Estimates, from a fitted model

# ML-estimated highest Γ-point phonon frequency [cm^-1]
BiAsSSe2 | 280
YGa₃B₄S₁₂ | 910
CsSnAs | 210
Ti₀.₈₈Ho₀.₁₂O₁.₉₂₅₉ | 860
Cs₂KMnP₆C₆ (P2₁/c) | 1700
Ca₃Ta₂NiO₉ (P3̄m1) | 840
Ca₀.₉₄Sr₀.₀₆MgSi₂O₆ | 1100
MoNi₃O₁₆W₄ | 930